Values estimated by a neural network for possibly hypothetical materials.

crystal & theory & density [g/cm^3] \\
\hline
Te$_{43}$As$_{22}$Sb$_{15}$Ge$_{14}$Se$_6$ glass & an ML model of a learned potential & 5.37 \\
Al$_{0.39}$Sr$_{0.37}$Si$_{0.24}$O$_{0.79}$N$_{0.43}$ glass & an ML model of a learned potential & 3.58 \\
amorphous Sb16Te67Se17 & an ML model of a learned potential & 5.76 \\
Si$_{0.76}$La$_{0.24}$O$_{1.19}$N$_{0.46}$ glass & an ML model of a learned potential & 3.64 \\
amorphous S30Si22Se48 & an ML model of a learned potential & 2.72 \\
Se$_{47}$Te$_{32}$Ge$_{21}$ glass & an ML model of a learned potential & 4.56 \\
Sc$_2$O$_3$/Y$_2$O$_3$-doped SiO$_2$ glass (4.9 mol% Sc$_2$O$_3$ and 3.8 mol% Y$_2$O$_3$) & an ML model of a learned potential & 2.46 \\
Al$_{0.53}$Si$_{0.34}$Ta$_{0.13}$O$_{1.54}$N$_{0.17}$ glass & an ML model of a learned potential & 3.48 \\